# Values estimated by a neural network for known or invented materials (not calculations)

ML-DFT-r2SCAN run on La3CuY2 (#69) finished: estimated band gap = 0.00 eV
ML-DFT-r2SCAN run on Ga2ZnAgLa (#119) finished: formation energy = -0.51 eV/atom
ML-r2SCAN+U run on (01-12)-oriented VZnF6 surface (#148), from the bulk band edges finished: ionization energy = 8.21 eV
ML-r2SCAN+rVV10 run on bilayer BiTe3 (remark: this method failed a lab check) finished: work of separation = 0.373 J/m²